Values estimated by a neural network for real and hypothetical materials (not calculations).

compound; symmetry; case; theory; result
Ca3 Ge1 La2 O13 Sr2 W1; P21; -; ML-r2SCAN; electronic contribution to the dielectric constant 3.89
Cu2 Mg1 S4 Ti1; I-4; interchange of one Cu atom and one Mg atom, charge: 0; ML-r²SCAN+rVV10; total energy change on exchanging the positions of two nearby atoms 0.18 eV